Output of a DFT surrogate for real and hypothetical materials

compound & space group & theory & result \\
\hline
ScInS₂ & P6₃/mmc, no. 194 & ML-r2SCAN & hole mass 0.3 m_e \\
Tl₄CuSnSbBr₁₂ & P1, no. 1 & ML-r²SCAN+rVV10 & hole mass 2.9 m_e \\
BeZnCd₂PoTe₃ & P-1, no. 2 & ML-r²SCAN+rVV10 & hole mass 0.5 m_e \\
Na₇Ni₅O₁₂ & C2, no. 5 & ML-r²SCAN+U & hole mass 12 m_e \\
ScTi2O4N & Cmcm & ML-r2SCAN & hole mass 1.6 m_e \\
BiV(AsO4)2 & C2/m & ML-r²SCAN+U & hole mass 13 m_e \\
C₂₁H₃₆O₈ & P1, no. 1 & ML-r²SCAN+rVV10 & hole mass 15 m_e \\
Rb2Re2S3N2Cl10 & P-1 & ML-r²SCAN+rVV10 & hole mass 15 m_e \\
Sr₂BiGaSe₅ & Cmc2₁, no. 36 & ML-r²SCAN+rVV10 & hole mass 0.8 m_e \\
Bi₂₄V₂O₄₁ & P222, no. 16 & ML-r2SCAN & hole mass 4 m_e \\
ZnSb₄O₇ & Cmcm, no. 63 & an ML model of a calculation of effective masses (r²SCAN on HSE06's structure, without spin-orbit coupling) & mean hole mass 2.3 mₑ \\
Tl₂PtS₂ & Pbam, no. 55 & ML-r2SCAN & hole mass 0.5 m_e \\